{"compound": "Ni12Al11P", "space_group": "C2/m", "method": "ML-r2SCAN", "G [GPa]": 79}
{"compound": "NiAl", "space_group": "Pm-3m", "system": "(110) surface", "method": "ML-r2SCAN", "work function [eV]": 4.86}